ML estimates for known or invented materials (not simulated directly)

Calculations on intermetallic Co₃RuRh₂ [R32] with ML-r2SCAN yield a resistivity scaling figure of merit ρλ for the best axis of 8 ×10⁻¹⁶ Ω m². Calculations on the chromium nickel molybdenum sulfide Cr₃Ni₉Mo₂S₂₈ [P4/mbm] with ML-r2SCAN yield a resistivity scaling figure of merit ρλ for the best axis of 58 ×10⁻¹⁶ Ω m². With ML-r2SCAN, we obtain for Ir2Pd12PtAu3 [P-3m1] a resistivity scaling figure of merit ρλ for the best axis of 8 ×10⁻¹⁶ Ω m². With ML-r2SCAN, we obtain for IrGa2O8 [C2/m] a resistivity scaling figure of merit ρλ for the best axis of 44 ×10⁻¹⁶ Ω m². With ML-r2SCAN, we obtain for Mo12Cd3C11 [P-6m2] a resistivity scaling figure of merit ρλ for the best axis of 14 ×10⁻¹⁶ Ω m². Calculations on the strontium nickel phosphide SrNi₂P₄ [Fddd] with ML-r2SCAN yield a resistivity scaling figure of merit ρλ for the best axis of 19 ×10⁻¹⁶ Ω m². With ML-r2SCAN, we obtain for intermetallic CrCu₉PdPt [C2/m] a resistivity scaling figure of merit ρλ for the best axis of 13 ×10⁻¹⁶ Ω m². With ML-r2SCAN, we obtain for the barium copper manganese silicide BaCu₂MnSi [C2] a resistivity scaling figure of merit ρλ for the best axis of 27 ×10⁻¹⁶ Ω m².